Machine-learning estimates, not calculations

Crystal & Symmetry & Case & Method & Remark & Result \\
\hline
AlN & P63mc & Mo migration by the interstitial mechanism, wurtzite, charge 0 & ML-predicted HSE06 & - & migration barrier 2.5 eV \\
zinc-blende ZnTe & - & S interstitial migration, charge state +1 & estimated r2SCAN & - & migration barrier 0.58 eV \\
wurtzite zinc monoxide & P6$_3$mc, No. 186 & defect pair of an Y atom occupying a Zn lattice site and a Mg atom occupying a Zn lattice site & ML-HSE06 & - & E$_b$ (energy cost of separating the pair) for Fermi level at the valence band maximum 0.01 eV \\
HfO2 & Pca21 & Be on Hf's site next to Na on Hf's site & ML-estimated HSE06 & shallow levels aren't counted & E(2-/3-) - E$_{VBM}$ 1.81 eV \\
4H-carborundum & - & defect pair of an interstitial Fe atom and a Ge atom occupying a Si lattice site & ML-HSE06 & - & E$_b$ (energy cost of separating the pair) for neutral defects 0 eV \\
rutile germanium(IV) oxide & - & Ge-vacancy-assisted migration of Ge-site C, charge state -4 & ML-r2SCAN & - & migration barrier 2.71 eV \\
wurtzite gallium mononitride & - & defect pair of an Y atom occupying a Ga lattice site and a Te atom occupying a N lattice site & ML-estimated HSE06 & shallow levels aren't counted & E$_{CBM}$ - E(2+/1+) 2.83 eV \\
α-quartz silicon(IV) oxide & - & defect pair of an Y atom occupying a Si lattice site and a S atom occupying an O lattice site & estimated HSE06 & - & E$_b$ (energy cost of separating the pair) for Fermi level at the conduction band minimum 0.52 eV \\
ZB indium monophosphide & - & defect pair of a Ni atom occupying an In lattice site and a N atom occupying a P lattice site & ML-estimated HSE06 & - & E$_b$ (energy cost of separating the pair) for Fermi level in the middle of the gap 0.05 eV \\
bixbyite diindium trioxide & - & Ge interstitial migration, charge state +4 & surrogate HSE06 & - & migration barrier 1.58 eV \\
hexagonal lanthanum sesquioxide & - & I interstitial migration, charge state -1 & ML-r2SCAN & - & migration barrier 0.97 eV \\
fluorite-type calcium difluoride & - & As interstitial migration, charge state -1 & surrogate HSE06 & - & migration barrier 0.68 eV \\